triclinic W2CrMgO8 in P1; ML-r2SCAN+U and HSE06; max. longitudinal piezo coefficient d 4.2 pC/N
monoclinic ZnTeO3 in P2_1; ML-r2SCAN; max. longitudinal piezo coefficient d 9.6 pC/N
monoclinic SnAuNaBaSe4 in C2; ML-r2SCAN+rVV10 and r2SCAN; max. longitudinal piezo coefficient d 12.8 pC/N
half-Heusler BiRhTi; ML-r2SCAN; max. longitudinal piezo coefficient d 15.4 pC/N
monoclinic Ga2Mg2BaN4 in Cm; ML-r2SCAN; max. longitudinal piezo coefficient d 2.3 pC/N
cubic In2Zn5Sr3O11 in F-43m; ML-r2SCAN; max. longitudinal piezo coefficient d 5.7 pC/N
rhombohedral CaTiTe3O12 in R3c; ML-r2SCAN; max. longitudinal piezo coefficient d 2.5 pC/N
tetragonal TiLi4Te4 in I-42m; ML-r2SCAN+rVV10 and r2SCAN; max. longitudinal piezo coefficient d 6.8 pC/N
tetragonal Al4GaAgS8 in P-42m; ML-r2SCAN; max. longitudinal piezo coefficient d 2.8 pC/N
orthorhombic VBiCa2O6 in Cmc2_1; ML-r2SCAN; max. longitudinal piezo coefficient d 2.1 pC/N
cubic RhBaRbH6 in F-43m; ML-r2SCAN; max. longitudinal piezo coefficient d 9.3 pC/N
MoSeO in P-6m2; ML-r2SCAN+rVV10 and r2SCAN; max. longitudinal piezo coefficient d 1.5 pC/N